Q: What does ML-r²SCAN+D3 give for Ge-Si glass (23 at.% Si, balance Ge) (remark: a learned potential made the glass)?
A: The formation energy per atom is -0.3 eV atom⁻¹.

Task: estimate the ML-r²SCAN+D3 result for Ge-Ga-Te-Se-Si glass (29 at.% Ga, 18 at.% Te, 13 at.% Se and 10 at.% Si, balance Ge) (remark: a learned potential made the glass).
Answer: formation energy per atom -0.2 eV atom⁻¹

Task: estimate the ML-r2SCAN result for Si21.4Y11.7La5.8O45.2N15.9 glass (remark: a learned potential made the glass).
Answer: formation energy per atom -2.8 eV atom⁻¹

Task: estimate the ML-r²SCAN+D3 result for Te-Ge-Si-As glass (21 at.% Ge, 20 at.% Si and 2 at.% As, balance Te) (remark: a learned potential made the glass).
Answer: formation energy per atom 0.1 eV atom⁻¹

Q: What does ML-r2SCAN give for Si20.9Ti13.2Sr2.6O48.8N14.6 glass (remark: a learned potential made the glass)?
A: The formation energy per atom is -2.5 eV atom⁻¹.

Task: estimate the ML-r²SCAN+D3 result for amorphous Ge19Al13Te43S25 (remark: a learned potential made the glass).
Answer: formation energy per atom -0.3 eV atom⁻¹

Task: estimate the ML-r2SCAN result for amorphous V61Si26Y13 oxide (remark: a learned potential made the glass).
Answer: formation energy per atom -2.7 eV atom⁻¹

Task: estimate the ML-r2SCAN result for amorphous Si88Y8Ta4 oxynitride with 21% N (remark: a learned potential made the glass).
Answer: formation energy per atom -2.5 eV atom⁻¹

Q: What does ML-r2SCAN give for Si25.7Ta9O48.3N17 glass (remark: a learned potential made the glass)?
A: The formation energy per atom is -2.3 eV atom⁻¹.

Q: What does ML-r2SCAN give for amorphous Si52Y48 oxide (remark: a learned potential made the glass)?
A: The formation energy per atom is -3.4 eV atom⁻¹.

Q: What does ML-r²SCAN+D3 give for Se-Ge-Sb glass (9 at.% Ge and 8 at.% Sb, balance Se) (remark: a learned potential made the glass)?
A: The formation energy per atom is 0.0 eV atom⁻¹.

Q: What does ML-r2SCAN give for silicon lanthanum oxide glass (Si0.55La0.45O1.775) (remark: a learned potential made the glass)?
A: The formation energy per atom is -3.3 eV atom⁻¹.